# ML estimates for materials that may not exist (not first-principles results)

Calculations on amorphous As75Al16La9 oxide with ML-r2SCAN meta-GGA (remark: a learned potential made the glass) yield an estimated band gap Eg including band-tail states of 3.45 eV.
With ML-r2SCAN meta-GGA, we obtain for NdPO4 in P21/c an isotopically pure average lattice thermal conductivity at 300 K (r2SCAN, BTE) of 3.8 W/m-K.
With ML-r2SCAN meta-GGA, we obtain for non-crystalline 75.8ZrO2-24.2Y2O3 (mol%) (remark: a learned potential made the glass) an εs of 22.0.
Calculations on cubic BaAl8CrAg9Mo in Fm-3m, No. 225 with ML-r2SCAN meta-GGA yield a modulus of rigidity of 42.4 GPa.
With ML-r2SCAN+rVV10 with HSE06 band edges, we obtain for Fm-3m SrS (100)/I23 Bi12SiO20 (100) an Ev(SrS) - Ev(Bi12SiO20) of 0.90 eV.
With ML-r2SCAN meta-GGA, we obtain for tetragonal Mg4ZrAu5 in P4/mmm, No. 123 a modulus of rigidity of 35.5 GPa.
With ML-r2SCAN meta-GGA, we obtain for NaSrCdInS4 in P21 a static εr of 10.5.
Calculations on Mg2Cu3InSn4 in R-3m with ML-r2SCAN meta-GGA yield a plasma energy of 5.94 eV.
With ML-r2SCAN+rVV10, we obtain for monoclinic Ca3PbS4 in P2_1/m, No. 11 (remark: without LO-TO splitting) a top zone-centre optical mode of 285 cm^-1.
Calculations on SrRh6Ga12 in R-3m with ML-r2SCAN meta-GGA yield an incompressibility of 116 GPa.
With ML-r2SCAN meta-GGA, we obtain for Ba and Sr on each other's sites in BaSrSi2O6 in P4/mmm (charge: 0) a formation energy of a close antisite pair of -0.02 eV.
Calculations on triclinic Bi2Si2O7 (100) in P1, No. 1 with ML-r2SCAN meta-GGA yield an IP of 6.45 eV.